Estimates from a network trained on simulations for known or invented materials:

compound & symmetry & system & method & remark & result \\
\hline
amorphous Ga$_{0.8}$Ge$_{0.2}$O$_{1.6}$/1L WSe$_{2}$ stack & - & - & ML-r²SCAN with hybrid band edges & a learned potential made the glass; this method failed a lab check & CBO (Ga$_{0.8}$Ge$_{0.2}$O$_{1.6}$ relative to WSe$_{2}$) -0.67 eV \\
HgZn$_{6}$Se$_{4}$S$_{3}$ & P1, triclinic & - & ML-r²SCAN & - & predicted E$_{gap}$ 1.63 eV \\
Mn3Pt7 & Pm & (11-1) surface & ML-RPBE & - & RPBE-calculated adsorption energy E$_{ads}$ for CO -1.50 eV \\
Hf$_{3}$Ca$_{2}$SrSe$_{9}$ & P2$_{1}$, monoclinic & - & ML-r²SCAN+rVV10 & - & compression modulus 47.4 GPa \\
Cr$_{2}$O$_{3}$(0001) [R$\bar{3}$c] with a Ti(0001) [P6$_{3}$/mmc] overlayer & - & - & ML-r²SCAN+rVV10 with HSE06 band edges & this method failed a lab check & Schottky barrier height for electrons 1.17 eV \\
Pm-3m PbTiO3(110) on P21/c La2SiO5(100) & - & - & ML-r²SCAN+rVV10 with HSE06 band edges & - & valence-band offset (PbTiO$_{3}$ minus La$_{2}$SiO$_{5}$) 0.94 eV \\
NbC(100)–1L BiOBr interface & - & - & ML-r²SCAN+rVV10 & - & unrelaxed separation energy per unit area 0.45 J/m^2 \\
fcc gold & - & dilute Sb dopant & ML-r²SCAN & - & solution enthalpy referenced to the pure solute element 0.60 eV \\
B$_{6}$P(0001) [R$\bar{3}$m] with a WB$_{2}$(0001) [P6$_{3}$/mmc] overlayer & - & - & ML-r²SCAN+rVV10 with HSE06 band edges & this method failed a lab check & Schottky barrier height for electrons 1.31 eV \\
amorphous SiO$_{2}$/HfO$_{2}$ gate stack with 75% In–25% Mo oxide dipole layer & - & - & ML-r²SCAN & a learned potential made the glass; this method failed a lab check; the HfO2 is largely crystalline & change in threshold voltage -0.157 V \\
amorphous 83.5Al$_{2}$O$_{3}$–16.5TiO$_{2}$ (mol%) & - & - & ML-r²SCAN+rVV10 & a learned potential made the glass & Young's modulus of elasticity 160 GPa \\
(010) Sm$_{6}$InSi$_{23}$B$_{12}$Pd$_{15}$ surface & Pbam, orthorhombic & - & ML-r²SCAN & - & electron work function 4.32 eV \\
amorphous Sn62Nb27P6Si5 oxide & - & - & ML-r²SCAN with HSE06's shift & a learned potential made the glass; this method failed a lab check & predicted Tauc gap 3.59 eV \\
CrZn$_{3}$N$_{4}$ & I$\bar{4}$2m, tetragonal & - & ML-r²SCAN & - & ΔH$_{f}$ -0.26 eV atom⁻¹ \\
PbBr$_{2}$(001) [Pnma] with a Ti$_{3}$AlN(110) [Pm$\bar{3}$m] overlayer & - & - & ML-r²SCAN+rVV10 with HSE06 band edges & this method failed a lab check & Schottky barrier height for electrons 0.52 eV \\
bcc tantalum & - & dilute Ca dopant & ML-r²SCAN & - & solution enthalpy referenced to the pure solute element 3.01 eV \\
germanium & I4$_{1}$/amd, tetragonal & dilute Ru dopant & ML-r²SCAN & - & solution enthalpy referenced to the pure solute element 0.39 eV \\
CdBPSe & Pmn2$_{1}$, orthorhombic & - & ML-HSE & - & ΔH$_{f}$ -0.28 eV atom⁻¹ \\
RuO$_{2}$(110) [P4$_{2}$/mnm] covered by TaO$_{2}$(100) [P4$_{2}$/mnm] & - & - & ML-r²SCAN+rVV10 & this method failed a lab check & work of separation 2.89 J/m^2 \\
Pt$_{3}$Si & Pmmn, orthorhombic & - & ML-OFR2 & - & predicted E$_{gap}$ 0.00 eV \\
(111) AgSbTeSe surface & C2, monoclinic & - & ML-r²SCAN & - & ionization energy 4.99 eV \\
NbYO$_{6}$Ir & P3, trigonal & - & ML-r²SCAN+rVV10 & - & compression modulus 183 GPa \\
K$_{2}$TeOF$_{4}$ & Cmcm, orthorhombic & - & ML-r²SCAN & - & static dielectric constant ε$_{0}$ 6.51 \\
amorphous Nb41S35Ga24 oxide & - & - & ML-r²SCAN+rVV10 & a learned potential made the glass & mass density 3.71 g/cm^3 \\
(121) IrFeMg surface & Imma, orthorhombic & - & ML-r²SCAN & - & electron work function 4.16 eV \\
Re(10$\bar{1}$1) [P6$_{3}$/mmc] covered by CaF$_{2}$(111) [Fm$\bar{3}$m], coincidence cell 3 & - & - & ML-r²SCAN+rVV10 & this method failed a lab check & work of separation 0.83 J/m^2 \\
Ba2PtCuAl4 & Amm2 & (013) surface & ML-r²SCAN & - & electron work function 3.17 eV \\
MgCd$_{3}$S$_{4}$ & P$\bar{4}$3m, cubic & N substitutional on S & ML-r²SCAN with HSE06 band edges & further charges may be stable & acceptor ionization energy (0/-1) 0.85 eV \\
amorphous YO$_{1.29}$N$_{0.14}$/Si stack & - & - & ML-r²SCAN with hybrid band edges & a learned potential made the glass; this method failed a lab check & CBO (Y$_{1}$O$_{1.29}$N$_{0.14}$ relative to Si) 1.41 eV \\
beta-triuranium octoxide & - & - & ML-r²SCAN+U & - & hole effective mass 29.0 m0 \\
CrInO$_{4}$F & C2/c, monoclinic & - & ML-r²SCAN and r²SCAN+rVV10 & - & static dielectric constant ε$_{0}$ 7.3 \\
ZrGe2 & Cmcm & (130) surface & ML-GGA-PBEsol & - & electron work function 4.24 eV \\